amorphous Zn59In22Ag19 oxide by ML-r²SCAN (remark: a learned potential made the glass) => ε(0) 14.3